# Predictions of a model fitted to DFT for real and hypothetical materials (not simulated directly)

According to ML-DFT (r2SCAN), Cr3Mg on amorphous SiO2 (remark: a learned potential made the glass; this method failed a lab check) has an effective work function of 3.42 eV.